Machine-learning estimates, not calculations

We ran surrogate HSE06 on the Hf_Si-Si_N complex in orthorhombic Si2N2O and found that its binding energy (positive if they attract) (Hf_Si(0) + Si_N(+2) + h⁺ → Hf_Si–Si_N(+3)) is 2.4 eV.
We ran ML-estimated HSE06 on Al on C's site next to Sn on Si's site in 4H-SiC [P63mc] and found that its energy released by the reaction Al_C(+1) + Sn_Si(0) → Al_C–Sn_Si(+1) is 0.33 eV.
When the Si_Al–V_Al complex in the -2 charge state in AlAs [F-43m] (zinc-blende) is calculated with estimated r2SCAN, the diffusion barrier is 2.35 eV.
When the nearest-neighbour pair of the N_i defect and P on the Hf sublattice in monoclinic HfO2 is calculated with estimated HSE06, the binding energy (positive if they attract) (P_Hf(+1) + N_i(-3) → P_Hf–N_i(-2)) is 2.54 eV.
We ran surrogate HSE06 on C on N's site next to Fe on Al's site in wurtzite AlN (remark: shallow levels aren't counted) and found that its transition level above valence band (+4/+1) is 0.56 eV.
We ran surrogate HSE06 on Ga on Al's site next to Li on Al's site in α-Al2O3 (remark: shallow levels aren't counted) and found that its 0/-1 charge-state transition energy above the VBM is 1.19 eV.
When the P_Te-F_i complex in zinc-blende CdTe is calculated with ML-HSE06, the binding energy with the Fermi level at the valence band's top is 0.62 eV.
We ran estimated HSE06 on Cd at a Ga site paired with a Li interstitial in zinc-blende GaAs and found that its complex binding energy for total charge 0 is 0.42 eV.